ML-DFT-r2SCAN predicts that AgMn₂LaS₄ in I4̄2m (remark: without LO-TO splitting) has a maximum zone-center phonon frequency (no LO-TO splitting) of 307 cm^-1.

ML-DFT-r2SCAN gives ScHf2C2 in C2221 an intraband plasma frequency of 2.95 eV.

ML-r²SCAN+D4 gives FeTiTe3Cl in P-3m1 a shear modulus of 13.8 GPa.

an ML model of a learned potential gives amorphous Sn76As24 oxide a density ρ of 4.43 g/cm³.

ML-r²SCAN+rVV10 with HSE06 band edges predicts that single-layer WSSe (Se side down) in contact with HfSiS (remark: this method failed a lab check) has an n-type Schottky barrier of 1.48 eV.

an ML model of the study of a defect (r²SCAN, against HSE06's band edges) predicts that Sb on Ge's site in Ge3Si13 in P1 (remark: further charges may be stable) has a defect formation energy for a midgap Fermi level, minimized over the allowed atomic chemical potentials of 0.66 eV.

ML-r²SCAN+rVV10 gives C13H19ClO4 in P21 a predicted electronic band gap of 4.32 eV.

ML-r²SCAN+rVV10 with HSE06 band edges gives a LiF(100)/CaMg₂N₂(0001) stack a barrier height for holes going from the film to the substrate of -6.23 eV.

ML-DFT-r2SCAN gives ZnY₂In₂O₇ in P3m1 a predicted electronic band gap of 2.09 eV.

ML-r²SCAN+rVV10 with HSE06 band edges predicts that a BaSiN₂(010)/t-HfO₂(100) stack has a barrier height for holes going from the film to the substrate of 3.05 eV.

ML-r²SCAN with HSE06 band edges predicts that PdCu₃ on a Cd₂SeTe(001) substrate (remark: this method failed a lab check) has an n-type Schottky barrier of 0.07 eV.

ML-DFT-r2SCAN predicts that Th₃Rh₄ in R3̄ has a formation energy per atom of -0.90 eV/atom.

ML-HSE06+SOC gives a Hg₀.₁₈₇₅Zn₀.₇₅Cd₀.₀₆₂₅Te/AlSb heterostructure grown on AlAs₀.₂₅Sb₀.₇₅(001) (remark: this method failed a lab check) a barrier height for electrons going from the first layer to the second layer of 0.19 eV.

an ML model of a learned potential predicts that amorphous Si-Y-O-N (cation ratio Si:Y = 66:34, N/(N+O) = 0.38) has a density ρ of 3.67 g/cm³.

ML-r²SCAN+rVV10 gives LaAu₄GeSb₂ in P4/mmm a predicted electronic band gap of 0.00 eV.

ML-r²SCAN+rVV10 predicts that K₃GaF₆ in R3 has a formation energy per atom of -3.11 eV/atom.

ML-r²SCAN+rVV10 predicts that P21/m ZrSe3(001) on Fd-3m MgAl2O4(110) (remark: this method failed a lab check) has an ideal work of separation of 0.36 J/m².

ML-r²SCAN+U+rVV10 gives KCsCrCl₆ in C2 an electron effective mass of 12.3 m_0.

an ML model of the study of a defect (r²SCAN+rVV10, against HSE06's band edges) gives a Br dopant on a S site (Br_S) in KYS₂ in R3̄m (remark: further charges may be stable) a defect formation energy for a midgap Fermi level, minimized over the allowed atomic chemical potentials of -0.50 eV.

ML-DFT-r2SCAN gives Ho₂Ti₃Pd₁₉Au₄ in C2/m (remark: 4f levels left out) a predicted electronic band gap of 0.00 eV.

ML-r²SCAN, without spin-orbit coupling, over all directions gives MgBeTe2 in I-42d an electron effective mass of 0.39 m_0.

ML-DFT-r2SCAN gives LiCa₂B₅O₁₀ in P1 a static dielectric constant κ of 7.4.

ML-DFT-HSE06 predicts that a Mg dopant on a Cu site (Mg_Cu) in CuScS₂ in P3m1 (remark: further charges may be stable) has a (+1/0) CTL above the VBM of 1.87 eV.

ML-r²SCAN+rVV10 gives a Cd(0001)/Ti-terminated Ti₅Si₃(101̄1) stack (remark: this method failed a lab check) an ideal work of separation of 2.18 J/m².